README: all listed values are machine-learned estimates of what the stated method would give and should not be cited as calculations or measurements. Some random noise has been added.

ML-estimated HSE06 binding energy for one Zn atom in an interstitial position paired with Sr occupying one Ti site at nearest-neighbour distance in TiO2 (I41/amd) (remark: all defects neutral): 4.4 eV.
As for the nearest-neighbour pair of the F-on-N substitution and substitutional Ta on the B site in cubic BN (remark: all defects neutral), the pairwise binding energy with ML-estimated HSE06 comes out at 0.6 eV.
Here the pairwise binding energy for the O_i defect and Be occupying one Si site side by side in SiGe, ordered as zinc blende (the real alloy is random) (remark: all defects neutral) is given by ML-estimated HSE06 as 0.79 eV.
The table lists the ML-estimated r2SCAN segregation energy (energy change on moving the dopant from inside the semiconductor to its most stable interface site) for one Nb atom in an interstitial position at the junction of Mg and Ge(001) (remark: an idealized interface) as -2.3 eV.
With ML-estimated HSE06, the neutral-pair binding energy (positive when the pair is more stable than its separate neutral parts) for Ga2O3 containing one As atom in place of a host O atom and an interstitial Al atom as nearest neighbours is 1.86 eV.
Question: For an empty Te lattice site immediately neighbouring P at a site normally held by Te in CdTe (remark: all defects neutral), what is the binding energy in ML-estimated HSE06? Answer: 1.28 eV.
Going by ML-estimated r2SCAN, the interface segregation energy (lowest-energy interface site minus semiconductor bulk site) for substitutional Sb on the Ge site at the boundary between Ge(110) and a film of C49-TiSi2 (remark: an idealized interface) should be -1.2 eV.
Next is the Ir(111)/GaN(10-10) (wurtzite structure) junction incorporating Cr at a dose of 4.1e14 cm^-2 (remark: not checked against measurements), where ML-estimated r2SCAN puts the work of adhesion (energy per area to part the interface into relaxed surfaces, leaving the impurity where the energy is lower) at about 2.37 J/m2.
Method: ML-estimated r2SCAN; property: best-site segregation energy; structure: the C_Si substitutional defect sitting between the TaC film and the SiGe(110) surface (remark: an idealized interface); value: -1.9 eV.
In the ML-estimated r2SCAN description of interstitial Li where Zr meets Ge(111) (remark: an idealized interface), the dopant segregation energy (best interface site relative to the semiconductor interior, negative if the interface is preferred) is about -1.1 eV.
In the case of an interface holding F at an areal density of 8.0 nm^-2 between CuZn(110) and rock salt-type MgO(110) (remark: not checked against measurements), the film-substrate work of separation (including relaxation, with the impurity remaining on the surface where it is more stable) from ML-estimated r2SCAN is 2.7 J/m2.
